Estimates from a network trained on simulations for materials that may not exist (not first-principles results):

EuPa3N6 (P21/m) was studied in ML-DFT (r2SCAN), where its hole mass equals 1.9 m_e.
Mo<sub>12</sub>SiV<sub>3</sub> (Pm-3m) was studied in ML-DFT (r2SCAN), where its shear modulus equals 117 GPa.
Within ML-DFT (r2SCAN), AgAl<sub>4</sub>La<sub>5</sub> (P4/mmm) is found to have a plasma frequency of 2.8 eV.
Within ML-DFT (r2SCAN), Cs4In3RhO8 (R-3m) (at 300 K) is found to have an isotopically pure lattice thermal conductivity of 4 W/(m K).
Within ML-hybrid DFT (HSE06), the point defect V<sub>O</sub> in NaO<sub>7</sub>P<sub>2</sub>Y (P2<sub>1</sub>/m) (remark: further charges may be stable) is found to have a transition level above valence band (0/-1) of 6.5 eV.
The (100) surface of AcCrN3 (Pna21) was studied in ML-DFT (r2SCAN), where its surface energy equals 1.1 J/m².
Within ML-r2SCANh, Mo<sub>3</sub>O<sub>10</sub>Ra (P2<sub>1</sub>/c) is found to have an electronic permittivity of 4.2.
The point defect Ge<sub>P</sub> in AsBa<sub>2</sub>P<sub>3</sub>Sn<sub>2</sub> (C2) was studied in an ML model of the study of a defect (r2SCAN, against HSE06's band edges) (remark: further charges may be stable), where its defect's formation energy in mid-gap, under the growth that favours it equals 1.2 eV.